Machine-learning estimates, not calculations

With ML-DFT-HSE06, we obtain for As on O's site next to La on Zr's site in HfZrO4 (Pc) (an ordered alloy) (remark: shallow levels aren't counted) a transition level below conduction band (+2/0) of 3.23 eV.

With estimated DFT-HSE06, we obtain for F on O's site next to interstitial Be in α-SnO (P4/nmm) (remark: shallow levels aren't counted) a transition level above valence band (+3/+1) of 0.54 eV.

With ML-estimated DFT-HSE06, we obtain for a pair made of fluorine substituting for silicon and a silicon-site vacancy (F_Si–V_Si) in 4H-silicon carbide (remark: shallow levels aren't counted) a transition level above valence band (+2/+1) of 0.65 eV.

With ML-predicted DFT-HSE06, we obtain for a pair made of oxygen substituting for arsenic and titanium substituting for gallium (O_As–Ti_Ga) in zinc blende gallium(III) arsenide (remark: shallow levels aren't counted) a transition level below conduction band (+2/+1) of 1.16 eV.